These calculated values have been blurred a little, so none is exact

According to approximate HSE06, Sc on the Hf sublattice immediately neighbouring La on the Hf sublattice in HfO2 in Pca21 (remark: the host may rearrange around La_Hf–Sc_Hf(0)) has a transition level above valence band (0/-2) of 1.58 eV.